Estimates, from a fitted model

For each compound: ML-estimated melting temperature T_m [K]; ML-estimated Debye temperature [K]; ML-estimated atomic volume [Å³]; ML-estimated thermal conductivity k [W/(m K)]; ML-estimated modulus of compression [gigapascals]
PtRbCl3: 700 139 27.7 0.98 16.5
FeBe: 1800 698 9.36 67 163
NiI0.04Br1.96: 940 166 24.7 2.66 20.0
Ho0.7Ce0.3: 1300 154 32.4 8.0 33.2
Cs2SCl6: 760 149 29.6 0.67 13.3
PrCs3Br6: 1000 115 43.3 0.462 13.2
WV3: 2200 331 14.23 45.2 199
AlCa: 1200 373 26.8 32.1 40.4